Ba2ZrB4Se13S (space group Cmce), N on Se's site, in the growth that favours it most | ML-r²SCAN+rVV10 with HSE06 band edges (remark: further charges may be stable) | formation energy with the Fermi level at midgap 2.39 eV
zirconium carbide (space group C2/m, monoclinic) | ML-r²SCAN+rVV10 | rigidity modulus 155 GPa
MgAg12Ca5Te12 (space group P-1, triclinic) | ML-HSEsol | estimated band gap 1.41 eV
Pm-3n Mo3Si(111) on Fm-3m CaO(100) | ML-r²SCAN+rVV10 with HSE06 band edges (remark: this method failed a lab check) | n-type Schottky barrier height 1.59 eV
Ga2SrSi2 (space group I4/mmm, tetragonal) | ML-r2SCAN | bulk resistivity at room temperature 22.0 μΩ·cm
NbSc2S6(10-17) (space group R-3, rhombohedral) | ML-r²SCAN+D4 | workfunction 6.29 eV
AlF4 (space group P21/m, monoclinic) | ML-r2SCAN | effective hole mass 8.8 m₀
Au(111)–GaN(10−10) interface | ML-r²SCAN+rVV10 with HSE06 band edges | n-type Schottky barrier height 1.59 eV
Nb(110)–YAlO3(001) interface | ML-r²SCAN+rVV10 (remark: this method failed a lab check) | work of separation 2.05 J/m2
LuY (space group Pm-3m), neutral Y vacancy, Y-rich | ML-r2SCAN | formation energy E_f 1.88 eV
Ti3Cu4 on an In2AsP(001) substrate | ML-r2SCAN | interfacial energy σ -0.59 J/m2
Cd on a SiGe(110) substrate | ML-r²SCAN with HSE06 band edges (remark: this method failed a lab check) | n-type Schottky barrier height 0.86 eV
RuInO3 (space group R-3, rhombohedral) | ML-r²SCAN+U+rVV10 | bulk modulus B 199 GPa
ReTeSe (space group F-43m, cubic) | ML-r2SCAN | bulk modulus B 82 GPa
melt-quenched amorphous tantalum niobium titanium germanium oxide (Nb/(Ta+Nb+Ti+Ge) = 0.4, Ti/(Ta+Nb+Ti+Ge) = 0.15, Ge/(Ta+Nb+Ti+Ge) = 0.05) | ML-r²SCAN+rVV10 (remark: a learned potential made the glass) | Young's modulus E 80 GPa
SnTiO3(100) (space group P4mm, tetragonal), from the bulk band edges | ML-HSE06 | valence band maximum below the vacuum level 5.09 eV